Im-3m Li(110) on F-43m ZnS(110) by ML-r2SCAN+rVV10 (remark: this method failed a lab check) -> work of separation 1.46 J/m²
Sr5Si3/ZnTe (001) Schottky junction by ML-r²SCAN -> interfacial energy σ -1.38 J/m²
In3Ca8PN10 in P-1 by ML-r²SCAN -> enthalpy of formation -0.87 eV atom⁻¹
CoPd6Te in Fm-3m by ML-r²SCAN -> estimated band-gap energy 0.00 eV
Sn2Sr5P6 in Pbam by ML-HSE06 -> clamped-ion dielectric permittivity ε(∞) 8.1
Ca8Pd3Cu2 in C2/m by ML-r2SCAN+rVV10 -> free-carrier plasma frequency 2.93 eV
Sn0.43N0.26H0.17C0.14 glass (density 2.952 g/cm³) by ML-r2SCAN+rVV10 (remark: a learned potential made the glass) -> Young's modulus (Y) 154 GPa
C2H6AuO2PS2 in P-1, (001) surface, from the bulk band edges by ML-HSE06 -> IP 6.10 eV
Ru3LaBa4O12 in Cm by ML-r²SCAN -> G 37.6 GPa
Dy3Na2GeP17 in P-1 by ML-r²SCAN -> clamped-ion dielectric permittivity ε(∞) 9.4
Rh2Sn3Mn6Ti7 in P21/c by ML-r²SCAN -> compression modulus 103 GPa
AgNiSbS3 in P212121, Sr on Ag's site, in the growth that favours it most by ML-r2SCAN with HSE06 band edges (remark: further charges may be stable) -> formation energy with the Fermi level at midgap 1.28 eV
FeMg3Se4 in Pmn21, at 300 K by ML-r2SCAN+rVV10 -> κ_lat without phonon-isotope scattering 9.5 W/(m·K)
AuPt2La2 in Fd-3m by ML-PBEsol -> room-temperature resistivity 57 micro-ohm cm
IrZrPr(010) in Pnma by ML-r²SCAN -> work function 3.16 eV
ZnAl4Be3Mg4Y4Se20 in P-3 by ML-rev-vdW-DF2 -> enthalpy of formation -1.20 eV atom⁻¹